Machine-learning estimates, not calculations

Ba5Nb4O15(0001) (P-3m1) on ZnCl2(110) (Pna21) was studied in ML-predicted r²SCAN+rVV10, where its interface separation energy equals 0.31 J m-2. SiTe2(0001) (P-3m1) on Ta3N5(001) (Cmcm) was studied in ML-predicted r²SCAN+rVV10 (remark: this method failed a lab check: work of separation), where its interface separation energy equals 0.78 J m-2. Within ML-predicted r²SCAN+rVV10, FeRh(111) (Pm-3m) on GaGeTe(0001) (R-3m) (remark: this method failed a lab check: work of separation) is found to have an interface separation energy of 1.01 J m-2. MgAu(110) (Pm-3m) on TiO2(110) (P42/mnm) was studied in ML-predicted r²SCAN+rVV10 (remark: this method failed a lab check: work of separation), where its interface separation energy equals 1.24 J m-2. Within ML-predicted r²SCAN+rVV10, Mo3Ge(100) (Pm-3n) on HoTe(100) (Fm-3m) is found to have an interface separation energy of 2.04 J m-2. Pnma PtSi(100) on Pbca ZnAs(010) was studied in ML-predicted r²SCAN+rVV10 (remark: this method failed a lab check: work of separation), where its interface separation energy equals 1.76 J m-2. Within ML-predicted r²SCAN+rVV10, LiAlGe(110) (F-43m) on Ca3SnO(110) (Pm-3m) is found to have an interface separation energy of 0.98 J m-2. Within ML-predicted r²SCAN+rVV10, CoSn2(101) (I4/mcm) on NdGa2(10-12) (P6/mmm) is found to have an interface separation energy of 2.01 J m-2.